Machine-learning estimates, not calculations

Crystal & Symmetry & Case & Functional & Result \\
\hline
Si & - & sodium interstitial defect neighboring a sodium interstitial defect ($\mathrm{Na_{i}}$–$\mathrm{Na_{i}}$) & ML-DFT-HSE06 & association energy (> 0 is attractive) for neutral pair from neutral constituents -0.03 eV \\
monoclinic HfO$_2$ & - & nitrogen on the oxygen site neighboring lutetium on the hafnium site ($\mathrm{N_{O}}$–$\mathrm{Lu_{Hf}}$) & surrogate DFT-HSE06 & association energy (> 0 is attractive) for $\mathrm{Lu_{Hf}}$[1-] + $\mathrm{N_{O}}$[5+] → ($\mathrm{Lu_{Hf}}$–$\mathrm{N_{O}}$)[4+] 1.4 eV \\
tetragonal SrTiO3 & I4/mcm & Fe on Ti's site next to Hf on Sr's site & ML-DFT-HSE06 & association energy (> 0 is attractive) for $\mathrm{Fe_{Ti}}$[2-] + $\mathrm{Hf_{Sr}}$[2+] → ($\mathrm{Fe_{Ti}}$–$\mathrm{Hf_{Sr}}$)[0] 0.28 eV \\
α-Al$_2$O$_3$ & R-3c & oxygen interstitial neighboring chlorine on the oxygen site ($\mathrm{O_{i}}$–$\mathrm{Cl_{O}}$) & estimated DFT-HSE06 & association energy (> 0 is attractive) for $\mathrm{Cl_{O}}$[1+] + $\mathrm{O_{i}}$[1+] → ($\mathrm{Cl_{O}}$–$\mathrm{O_{i}}$)[2+] -0.07 eV \\
GaP & - & chromium interstitial defect neighboring a missing phosphorus atom ($\mathrm{Cr_{i}}$–$\mathrm{v_{P}}$) & surrogate DFT-HSE06 & association energy (> 0 is attractive) for $\mathrm{v_{P}}$[1+] + $\mathrm{Cr_{i}}$[1+] → ($\mathrm{v_{P}}$–$\mathrm{Cr_{i}}$)[2+] 0.85 eV \\
GaN & - & yttrium on the gallium site neighboring sulfur on the nitrogen site ($\mathrm{Y_{Ga}}$–$\mathrm{S_{N}}$) & surrogate DFT-HSE06 & association energy (> 0 is attractive) for $\mathrm{S_{N}}$[1+] + $\mathrm{Y_{Ga}}$[0] → ($\mathrm{S_{N}}$–$\mathrm{Y_{Ga}}$)[1+] -0.15 eV \\
α-quartz SiO2 & P3221 & Se on O's site next to Zn on Si's site & ML-predicted DFT-HSE06 & association energy (> 0 is attractive) for $\mathrm{Se_{O}}$[0] + $\mathrm{Zn_{Si}}$[1-] → ($\mathrm{Se_{O}}$–$\mathrm{Zn_{Si}}$)[1-] 2.5 eV \\
4H-SiC & P6$_3$mc & missing carbon atom neighboring indium on the silicon site ($\mathrm{v_{C}}$–$\mathrm{In_{Si}}$) & ML-DFT-HSE06 & association energy (> 0 is attractive) for $\mathrm{In_{Si}}$[1-] + $\mathrm{v_{C}}$[1+] → ($\mathrm{In_{Si}}$–$\mathrm{v_{C}}$)[0] 2.35 eV \\
cubic Sc$_2$O$_3$ & - & lithium on the scandium site neighboring lanthanum on the scandium site ($\mathrm{Li_{Sc}}$–$\mathrm{La_{Sc}}$) & surrogate DFT-HSE06 & association energy (> 0 is attractive) for $\mathrm{La_{Sc}}$[0] + $\mathrm{Li_{Sc}}$[2-] → ($\mathrm{La_{Sc}}$–$\mathrm{Li_{Sc}}$)[2-] 0.35 eV \\
rhombohedral LaAlO3 & R-3c & P on Al's site next to Sn on La's site & estimated DFT-HSE06 & association energy (> 0 is attractive) for $\mathrm{P_{Al}}$[2+] + $\mathrm{Sn_{La}}$[1+] → ($\mathrm{P_{Al}}$–$\mathrm{Sn_{La}}$)[3+] 0.08 eV \\
c-BN & - & defect pair of a germanium-on-boron substitution and a zinc-on-boron substitution & ML-DFT-HSE06 & association energy (> 0 is attractive) for $\mathrm{Ge_{B}}$[1+] + $\mathrm{Zn_{B}}$[0] → ($\mathrm{Ge_{B}}$–$\mathrm{Zn_{B}}$)[1+] 0.1 eV \\
cubic Y$_2$O$_3$ & Ia-3 & zirconium on the yttrium site neighboring tin on the yttrium site ($\mathrm{Zr_{Y}}$–$\mathrm{Sn_{Y}}$) & surrogate DFT-HSE06 & association energy (> 0 is attractive) for $\mathrm{Sn_{Y}}$[2-] + $\mathrm{Zr_{Y}}$[1-] → ($\mathrm{Sn_{Y}}$–$\mathrm{Zr_{Y}}$)[3-] 0.34 eV \\
monoclinic HfZrO$_4$ & Pc & yttrium on the zirconium site neighboring indium on the hafnium site ($\mathrm{Y_{Zr}}$–$\mathrm{In_{Hf}}$), an ordered alloy & ML-DFT-HSE06 & association energy (> 0 is attractive) for E$_F$ at midgap -0.13 eV \\
monoclinic InGaZnO$_4$ & P2/m & yttrium on the indium site neighboring hafnium on the gallium site ($\mathrm{Y_{In}}$–$\mathrm{Hf_{Ga}}$), an ordered alloy & ML-DFT-HSE06 & association energy (> 0 is attractive) for neutral pair from neutral constituents 0.13 eV \\
β-Ga2O3 & C2/m & Mg on Ga's site next to interstitial Na & surrogate DFT-HSE06 & association energy (> 0 is attractive) for E$_F$ at the CBM 0.62 eV \\
GaAs & - & tantalum on the gallium site neighboring silicon on the arsenic site ($\mathrm{Ta_{Ga}}$–$\mathrm{Si_{As}}$) & ML-predicted DFT-HSE06 & association energy (> 0 is attractive) for $\mathrm{Si_{As}}$[1-] + $\mathrm{Ta_{Ga}}$[2+] → ($\mathrm{Si_{As}}$–$\mathrm{Ta_{Ga}}$)[1+] 0.81 eV \\
monoclinic ZrO$_2$ & - & yttrium on the zirconium site neighboring indium on the zirconium site ($\mathrm{Y_{Zr}}$–$\mathrm{In_{Zr}}$) & ML-DFT-HSE06 & association energy (> 0 is attractive) for E$_F$ at midgap -0.12 eV \\
2H-WS$_2$ & - & missing tungsten atom neighboring hafnium on the tungsten site ($\mathrm{v_{W}}$–$\mathrm{Hf_{W}}$) & ML-estimated DFT-HSE06 & association energy (> 0 is attractive) for E$_F$ at midgap 0.61 eV \\
orthorhombic Si$_2$N$_2$O & Cmc2$_1$ & tin on the silicon site neighboring lithium on the silicon site ($\mathrm{Sn_{Si}}$–$\mathrm{Li_{Si}}$) & estimated DFT-HSE06 & association energy (> 0 is attractive) for E$_F$ at the VBM 0.67 eV \\
hafnon (HfSiO$_4$) & - & tungsten on the silicon site neighboring boron on the silicon site ($\mathrm{W_{Si}}$–$\mathrm{B_{Si}}$) & estimated DFT-HSE06 & association energy (> 0 is attractive) for E$_F$ at the CBM -0.89 eV \\
cuprite (Cu$_2$O) & - & missing oxygen atom neighboring indium on the copper site ($\mathrm{v_{O}}$–$\mathrm{In_{Cu}}$) & ML-estimated DFT-HSE06 & association energy (> 0 is attractive) for $\mathrm{In_{Cu}}$[0] + $\mathrm{v_{O}}$[0] → ($\mathrm{In_{Cu}}$–$\mathrm{v_{O}}$)[0] 0.42 eV \\
InP & - & fluorine on the phosphorus site neighboring aluminum on the indium site ($\mathrm{F_{P}}$–$\mathrm{Al_{In}}$) & ML-estimated DFT-HSE06 & association energy (> 0 is attractive) for $\mathrm{Al_{In}}$[0] + $\mathrm{F_{P}}$[0] → ($\mathrm{Al_{In}}$–$\mathrm{F_{P}}$)[0] 0.36 eV \\
CuAu-I ordered InGaAs$_2$ & P-4m2 & oxygen on the arsenic site neighboring magnesium on the gallium site ($\mathrm{O_{As}}$–$\mathrm{Mg_{Ga}}$), an ordered alloy & surrogate DFT-HSE06 & association energy (> 0 is attractive) for E$_F$ at the VBM 1.21 eV \\
MgO & - & vanadium interstitial defect neighboring lithium on the magnesium site & estimated DFT-HSE06 & association energy (> 0 is attractive) for neutral pair from neutral constituents 6.07 eV \\